Rough figures, taken from calculations and perturbed at random

1. monoclinic HfO2 (space group P21/c), Ba on Hf's site next to Sr on Hf's site: approximate DFT-HSE06 transition level ε(−2/−4) measured from the VBM 2.44 eV
2. 4H-carborundum, F_C-N_C associate: approximate DFT-HSE06 (remark: F_C–N_C(+4) may not be converged) transition level ε(+4/+2) measured from the VBM 0.26 eV